Surrogate-model predictions

Formula	Functional	Remark	W_sep [J m⁻²]
tetragonal WSi2(001) on top of monoclinic Ni5Ge3(100)	ML-predicted r²SCAN+rVV10	-	4.1
tetragonal SnO2(101) on top of TiO2(101) [P42/mnm]	ML-predicted r²SCAN+rVV10	-	3.22
rutile IrO2(110) on top of D03 LaMg3(110)	ML-predicted r²SCAN+rVV10	-	4.58
tetragonal CrO2(100) on top of zinc-blende AlSb(111)B	ML-predicted r²SCAN+rVV10	this method failed a lab check: work of separation	1.26
cubic ScSb(100) on top of rhombohedral BaTiF6(11-20)	ML-predicted r²SCAN+rVV10	this method failed a lab check: work of separation	0.38
α-SrBr2(100) on top of rhombohedral InSe(0001)	ML-predicted r²SCAN+rVV10	-	0.26
bcc Li(100) on top of rhombohedral KLaO2(10-14)	ML-predicted r²SCAN+rVV10	this method failed a lab check: work of separation	0.65
cubic LaH2(110) on top of rhombohedral Bi(0001)	ML-predicted r²SCAN+rVV10	-	1.02
tetragonal CuGaTe2(110) on top of tetragonal AgInSe2(110)	ML-predicted r²SCAN+rVV10	-	0.93
cubic GaAs(100) on top of rhombohedral CaCN2(01-12)	ML-predicted r²SCAN+rVV10	-	0.73
cubic LaZn(110) on top of trigonal SiO2(10-10)	ML-predicted r²SCAN+rVV10	this method failed a lab check: work of separation	3.23
tetragonal Ni3P(101) on top of monoclinic Nb2O5(001)	ML-predicted r²SCAN+rVV10	this method failed a lab check: work of separation	1.08